formula	symmetry	method	Young's modulus of elasticity [GPa]
Zn3CrGaPt3	Pm-3m, No. 221	ML-r²SCAN	143
Zn3WMn8	P3m1, No. 156	ML-r²SCAN	165